{"formula": "MgZn2Se2Te", "sg": "Cmc2_1", "case": "Te(Se) defect, at the defect's most favorable μ limit", "xc": "ML-r2SCAN+rVV10 with HSE06 band edges", "remark": "further charges may be stable", "formation energy with Fermi level in mid gap [eV]": 0.0}
{"formula": "Bi4Si2O7Te3", "sg": "I4_1/amd", "case": "V(Si) defect, at the defect's most favorable μ limit", "xc": "ML-r2SCAN with HSE06 band edges", "remark": "further charges may be stable", "formation energy with Fermi level in mid gap [eV]": 2.8}
{"formula": "V2O3(SeO3)2", "sg": "P2_1/c", "case": "F(O) defect, at the defect's most favorable μ limit", "xc": "ML-r2SCAN+rVV10 with HSE06 band edges", "remark": "further charges may be stable", "formation energy with Fermi level in mid gap [eV]": -0.3}
{"formula": "Sm3Au3Bi4", "sg": "I-43d", "case": "Sn on Bi's site, in the growth that favours it most", "xc": "ML-r2SCAN+rVV10 with HSE06 band edges", "remark": "further charges may be stable", "formation energy with Fermi level in mid gap [eV]": 0.2}
{"formula": "Li3Al2Cd3GaSe9", "sg": "P-1", "case": "V(Li) defect, at the defect's most favorable μ limit", "xc": "ML-r2SCAN with HSE06 band edges", "remark": "further charges may be stable", "formation energy with Fermi level in mid gap [eV]": 0.4}
{"formula": "MgBeSe2", "sg": "I-42d", "case": "Bi(Se) defect, at the defect's most favorable μ limit", "xc": "ML-r2SCAN with HSE06 band edges", "remark": "further charges may be stable", "formation energy with Fermi level in mid gap [eV]": 2.0}
{"formula": "Zn4Te3Se", "sg": "P-43m", "case": "Ag on Zn's site, in the growth that favours it most", "xc": "ML-r2SCAN+rVV10 with HSE06 band edges", "remark": "further charges may be stable", "formation energy with Fermi level in mid gap [eV]": 0.1}
{"formula": "TlAlS2", "sg": "I-42d", "case": "Al(i) defect, at the defect's most favorable μ limit", "xc": "ML-r2SCAN+rVV10 with HSE06 band edges", "remark": "further charges may be stable", "formation energy with Fermi level in mid gap [eV]": 2.5}